Estimates for ideal, clean interfaces

Task: estimate the ML-predicted r²SCAN+rVV10 result for the rhombohedral Y<sub>2</sub>C(10-14)/cubic InAs(110) interface (remark: this method failed a lab check: work of separation).
Answer: ideal work of separation 1.57 J/m2

Task: estimate the ML-predicted r²SCAN+rVV10 result for the trigonal Ti<sub>3</sub>O(10-11)/tetragonal HfO<sub>2</sub>(001) interface (remark: this method failed a lab check: work of separation).
Answer: ideal work of separation 2.5 J/m2

Q: What does ML-predicted r²SCAN+rVV10 give for Fm-3m ZrN(100) on P-3m1 Ta2C(10-10)?
A: The ideal work of separation is 3.68 J/m2.

Q: What does ML-predicted r²SCAN+rVV10 give for the orthorhombic PtSi(101)/4H-CdBr<sub>2</sub>(0001) [4H polytype] interface (remark: this method failed a lab check: work of separation)?
A: The ideal work of separation is 0.32 J/m2.

Task: estimate the ML-predicted r²SCAN+rVV10 result for the orthorhombic GdAlO<sub>3</sub>(001)/monoclinic ScTaO<sub>4</sub>(110) interface.
Answer: ideal work of separation 2.41 J/m2

Q: What does ML-predicted r²SCAN+rVV10 give for the zinc-blende BeTe(100)/tetragonal CdSnP<sub>2</sub>(100) interface?
A: The ideal work of separation is 0.8 J/m2.

Q: What does ML-predicted r²SCAN+rVV10 give for the tetragonal ZrS(001)/tetragonal Ti<sub>5</sub>Te<sub>4</sub>(100) interface?
A: The ideal work of separation is 0.38 J/m2.

Task: estimate the ML-predicted r²SCAN+rVV10 result for the fcc Au(110)/cubic ScAl<sub>3</sub>(100) interface.
Answer: ideal work of separation 3.17 J/m2

Q: What does ML-predicted r²SCAN+rVV10 give for the cubic CdS(110)/rhombohedral CaPdF<sub>6</sub>(01-12) interface?
A: The ideal work of separation is 0.59 J/m2.

Task: estimate the ML-predicted r²SCAN+rVV10 result for the tetragonal CdSnAs<sub>2</sub>(101)/c-BN(110) interface.
Answer: ideal work of separation 0.33 J/m2

Q: What does ML-predicted r²SCAN+rVV10 give for Pm-3m Ni3Si(111) on Pm-3m SmRh(110)?
A: The ideal work of separation is 3.21 J/m2.

Task: estimate the ML-predicted r²SCAN+rVV10 result for Im-3m Ta(110) on I4/mcm Hf2Si(211).
Answer: ideal work of separation 4.58 J/m2

Task: estimate the ML-predicted r²SCAN+rVV10 result for the cubic ZrN(100)/cubic V<sub>3</sub>Si(110) interface.
Answer: ideal work of separation 3.39 J/m2

Task: estimate the ML-predicted r²SCAN+rVV10 result for R-3m Pt3Te4(0001) on I4/m Ti5Se4(100).
Answer: ideal work of separation 0.49 J/m2

Task: estimate the ML-predicted r²SCAN+rVV10 result for I4/mcm CuAl2(110) on Cmcm ScGe(001).
Answer: ideal work of separation 1.89 J/m2

Task: estimate the ML-predicted r²SCAN+rVV10 result for the tetragonal NbP(101)/rhombohedral SrNiF<sub>6</sub>(11-20) interface (remark: this method failed a lab check: work of separation).
Answer: ideal work of separation 3.06 J/m2